Formula	Space group	System	Functional	Remark	Result
BeZnSi<sub>2</sub>As<sub>4</sub>	I-4	Sn<sub>Si</sub> defect	an ML model of the study of a defect (r²SCAN, against HSE06's band edges)	further charges may be stable	mid-gap defect formation energy in the most favourable chemical-potential limit 0.2 eV
CdP<sub>2</sub>	P4<sub>3</sub>2<sub>1</sub>2	Ge<sub>P</sub> defect, in the growth environment that most promotes this defect	ML-r²SCAN with HSE06 band edges	further charges may be stable	defect formation energy at mid-gap 0.8 eV
Rb2AsH	Cmcm	Ag on Rb's site, in the growth that favours it most	ML-r²SCAN with HSE06 band edges	further charges may be stable	defect formation energy at mid-gap 1.1 eV
NbSe<sub>2</sub>Cl<sub>2</sub>	P-1	Hf<sub>Nb</sub> defect	an ML model of the study of a defect (r²SCAN+rVV10, against HSE06's band edges)	further charges may be stable	mid-gap defect formation energy in the most favourable chemical-potential limit 0.6 eV
Ga<sub>4</sub>SnSe<sub>7</sub>	Pc	Se<sub>i</sub> defect, in the growth environment that most promotes this defect	ML-r²SCAN+rVV10 with HSE06 band edges	further charges may be stable	defect formation energy at mid-gap 1.5 eV
CdZnSe<sub>2</sub>	Cm	Li<sub>Zn</sub> defect, in the growth environment that most promotes this defect	ML-r²SCAN+rVV10 with HSE06 band edges	further charges may be stable	defect formation energy at mid-gap 0.1 eV
Ag<sub>2</sub>BeSiS<sub>4</sub>	I-4	Vac<sub>S</sub> defect, in the growth environment that most promotes this defect	ML-r²SCAN with HSE06 band edges	further charges may be stable	defect formation energy at mid-gap 1.9 eV
SrHfO3	I4/mcm	interstitial Cl	an ML model of the study of a defect (r²SCAN, against HSE06's band edges)	further charges may be stable	mid-gap defect formation energy in the most favourable chemical-potential limit 3.9 eV